Output of a DFT surrogate for known or invented materials (not simulated directly).

formula & symmetry & theory & static dielectric constant \\
\hline
Sr₃SiO₄Br₂ & No. 2 & ML-r²SCAN & 10 \\
ordered K₁.₅Na₁.₅Bi₂O₆ & No. 4 & ML-r²SCAN & 14 \\
Ba2BiScO5 & Cmc21 & ML-r²SCAN+U and HSE06 & 23 \\
Sr₂SiAs₄ & No. 15 & ML-r²SCAN & 14 \\
GeGaO3 & R-3 & ML-HSE06 & 10 \\
Tl2Si(H2P2O7)2·2H2O & P-1 & ML-r²SCAN+U and HSE06 & 8 \\
Sr₃Mn₃Cd₂Te₂O₁₇ & No. 163 & ML-r²SCAN+U & 12 \\
Na₂CaHfO₄ & No. 10 & ML-r²SCAN & 15 \\
LiSbO₃ & No. 148 & ML-r²SCAN & 10 \\
Mg₃B₂WO₅ & No. 166 & ML-PBEsol+U & 10 \\
Cs2Cr2O7 & P-1 & ML-r²SCAN & 6.2 \\
ZnCN₂ & No. 166 & ML-r²SCAN & 17 \\